Approximate values from a learned model for known or invented materials (not first-principles results):

compound  space group  method  predicted band-gap energy [eV]
CaPd₃Pt₄  C2/m, monoclinic  ML-r2SCAN meta-GGA  0.00
Bi₂Se₂O  R-3m, rhombohedral  ML-r²SCAN+D4  0.78